Calculated results with some random noise added

gallium(III) nitride, silicon–tin complex (Si$_{Ga}$–Sn$_{Ga}$) by approximate HSE06 (remark: at or just beyond a band edge in HSE06) => (+2/0) thermodynamic transition level above the valence band edge 3.4 eV